| Crystal | Symmetry | Case | Theory | Result |
|---|---|---|---|---|
| barium orthostannate | I4/mmm, #139 | neutral vacancy on the Sn sublattice, Sn-rich | ML-r2SCAN meta-GGA | formation energy 10.18 eV |
| Ni7Na2O14 | P-1, #2 | (30-2) surface | ML-r2SCAN meta-GGA | ionization potential 5.25 eV |